Estimated by a model fitted to DFT

Formula, Symmetry, Case, Functional, Result
aluminum arsenide, -, aluminum vacancy paired with substitutional scandium on the aluminum site, surrogate HSE, binding energy for (Sc(Al)-V(Al)) (q = -2) formed from Sc(Al) (q = 0) + V(Al) (q = -2) (isolated defects minus complex) 0.24 eV
silicon, -, zinc substitutional paired with an oxygen substitutional, surrogate HSE, binding energy for (O(Si)-Zn(Si)) (q = -1) formed from O(Si) (q = 0) + Zn(Si) (q = -1) (isolated defects minus complex) 2.27 eV
zinc-blende SiGe, -, "substitutional phosphorus on the germanium site paired with substitutional fluorine on the germanium site, atomically ordered alloy", surrogate HSE, binding energy for neutral pair from neutral constituents (isolated defects minus complex) 1.21 eV
molybdenite (molybdenum disulphide), P6_3/mmc, substitutional zirconium on the molybdenum site paired with substitutional iron on the molybdenum site, ML-HSE, binding energy for (Fe(Mo)-Zr(Mo)) (q = -2) formed from Fe(Mo) (q = 0) + Zr(Mo) (q = -2) (isolated defects minus complex) -0.13 eV
alpha-quartz SiO2, P3221, B on Si's site next to Hf on Si's site, estimated HSE, binding energy for (B(Si)-Hf(Si)) (q = +1) formed from B(Si) (q = +1) + Hf(Si) (q = 0) (isolated defects minus complex) 0.59 eV
sapphire (aluminum oxide), -, interstitial copper paired with substitutional hafnium on the aluminum site, surrogate HSE, binding energy for (Hf(Al)-Cu(i)) (q = +2) formed from Hf(Al) (q = +1) + Cu(i) (q = +1) (isolated defects minus complex) -0.07 eV
monoclinic hafnia, P2_1/c, interstitial cobalt paired with substitutional fluorine on the oxygen site, surrogate HSE, binding energy for (F(O)-Co(i)) (q = 0) formed from F(O) (q = +1) + Co(i) (q = -1) (isolated defects minus complex) 0.57 eV
C, Fd-3m, Ca on C's site next to interstitial Cu, ML-estimated HSE, binding energy for (Ca(C)-Cu(i)) (q = +2) formed from Ca(C) (q = +1) + Cu(i) (q = +1) (isolated defects minus complex) 1.36 eV
beta-Si3N4, P63/m, B on Si's site next to C on Si's site, surrogate HSE, binding energy for Fermi energy at mid-gap (isolated defects minus complex) 0.07 eV
gallium arsenide, -, interstitial iron paired with substitutional phosphorus on the arsenic site, estimated HSE, binding energy for (P(As)-Fe(i)) (q = 0) formed from P(As) (q = 0) + Fe(i) (q = 0) (isolated defects minus complex) 0.1 eV